Rough figures, taken from calculations and perturbed at random

## baddeleyite-type hafnium(IV) oxide, defect pair of magnesium at the hafnium position and sulfur at the oxygen position (Mg_Hf–S_O)
approximate HSE06 results
remark: Mg_Hf–S_O(+4) may not be converged
binding energy E_b for Mg_Hf⁰ + S_O⁴⁺ ⇌ (Mg_Hf-S_O)⁴⁺ (energy released on pairing): 4.71 eV